Within ML-r²SCAN, a crystalline Ni<sub>3</sub>Ir/a-HfO<sub>2</sub> gate stack (remark: a learned potential made the glass) is found to have an unrelaxed work of separation of 1.6 J/m^2.

crystalline CuAl on amorphous ZrO2 with 2 O/nm² between them was studied in ML-r²SCAN (remark: a learned potential made the glass), where its unrelaxed work of separation equals 3.1 J/m^2.

Within ML-r²SCAN, a crystalline HfTa/a-ZrO<sub>2</sub> gate stack, with 2 O/nm² at the interface (remark: a learned potential made the glass) is found to have an unrelaxed work of separation of 4.0 J/m^2.

Within ML-r²SCAN, AgTi on amorphous Al2O3 with 4.5 O/nm² between them (remark: a learned potential made the glass) is found to have an unrelaxed work of separation of 2.5 J/m^2.

Within ML-r²SCAN, Ru3Mo on amorphous ZrO2 (remark: a learned potential made the glass) is found to have an unrelaxed work of separation of 2.3 J/m^2.

a CuRe/a-HfO<sub>2</sub> gate stack, with 4.5 O/nm² at the interface was studied in ML-r²SCAN (remark: a learned potential made the glass), where its unrelaxed work of separation equals 2.7 J/m^2.

a crystalline Mo<sub>3</sub>TaC<sub>4</sub>/a-ZrO<sub>2</sub> gate stack was studied in ML-r²SCAN (remark: a learned potential made the glass), where its unrelaxed work of separation equals 1.6 J/m^2.

Within ML-r²SCAN, a largely disordered PbTa/a-Al<sub>2</sub>O<sub>3</sub> gate stack, with 2 O/nm² at the interface (remark: a learned potential made the glass) is found to have an unrelaxed work of separation of 1.4 J/m^2.

Within ML-r²SCAN, a Cd<sub>3</sub>Al/a-ZrO<sub>2</sub> gate stack (remark: a learned potential made the glass) is found to have an unrelaxed work of separation of 1.0 J/m^2.

Within ML-r²SCAN, a Mo<sub>3</sub>Sb/a-Al<sub>2</sub>O<sub>3</sub> gate stack (remark: a learned potential made the glass) is found to have an unrelaxed work of separation of 0.6 J/m^2.

Tl3Ni on amorphous ZrO2 was studied in ML-r²SCAN (remark: a learned potential made the glass), where its unrelaxed work of separation equals 0.3 J/m^2.

a MoTi/a-Al<sub>2</sub>O<sub>3</sub> gate stack was studied in ML-r²SCAN (remark: a learned potential made the glass), where its unrelaxed work of separation equals 3.3 J/m^2.

a largely disordered NiTi/a-ZrO<sub>2</sub> gate stack was studied in ML-r²SCAN (remark: a learned potential made the glass), where its unrelaxed work of separation equals 4.4 J/m^2.

Within ML-r²SCAN, a largely disordered CdSc/a-Al<sub>2</sub>O<sub>3</sub> gate stack (remark: a learned potential made the glass) is found to have an unrelaxed work of separation of 3.4 J/m^2.

a SrTl/a-Al<sub>2</sub>O<sub>3</sub> gate stack was studied in ML-r²SCAN (remark: a learned potential made the glass), where its unrelaxed work of separation equals 1.9 J/m^2.

Tc3Ti on amorphous Al2O3 with 4.5 O/nm² between them was studied in ML-r²SCAN (remark: a learned potential made the glass), where its unrelaxed work of separation equals 2.5 J/m^2.